{"compound": "tetragonal AgAlS₂ (101) deposited on tetragonal Cu₂HgGeS₄ (110)", "method": "ML-r2SCAN+rVV10 with HSE06 band edges", "valence band offset of the film with respect to the substrate [eV]": -0.5}
{"compound": "Be in Mo at 500 K", "method": "ML-r²SCAN", "free energy change per solute atom on segregation from the bulk to grain boundaries [eV]": -1.4}